Estimates for ideal, clean interfaces

crystal	method	remark	work of separation [J/m²]
monoclinic SrAl₄O₇(110) covered by L12 VRh₃(100)	ML-predicted r2SCAN+rVV10	this method failed a lab check: work of separation	2.13
P63/mmc Zr2InN(10-10) on P6422 TaSi2(10-10)	ML-predicted r2SCAN+rVV10	-	2.77
I4/mmm Li2CN2(101) on P21/c HfO2(10-1)	ML-predicted r2SCAN+rVV10	-	1.09
cubic BN(111)B covered by hexagonal ZrB₂(10-11)	ML-predicted r2SCAN+rVV10	this method failed a lab check: work of separation	3.1
hexagonal Cr₂AlC(0001) covered by orthorhombic Nb₂B₃(010)	ML-predicted r2SCAN+rVV10	-	4.74
orthorhombic Zr₃AlN(010) covered by orthorhombic Ta₅B₆(010)	ML-predicted r2SCAN+rVV10	-	5.2
orthorhombic Ni₂Ge(101) covered by trigonal Ag₂F(10-10)	ML-predicted r2SCAN+rVV10	-	1.7
cubic ScPt(111) covered by cubic BaNbO₃(100)	ML-predicted r2SCAN+rVV10	-	2.31
β-Mo₂N(101) covered by fluorite-type NiSi₂(111)	ML-predicted r2SCAN+rVV10	-	3.92
tetragonal TiAl(101) covered by perovskite Ti₃AlN(100)	ML-predicted r2SCAN+rVV10	-	3.13
tetragonal BaTe₃(100) covered by trigonal Ni₂In₃(10-10)	ML-predicted r2SCAN+rVV10	this method failed a lab check: work of separation	1.43
orthorhombic TlI(010) covered by monoclinic BiVO₄(11-1)	ML-predicted r2SCAN+rVV10	-	0.43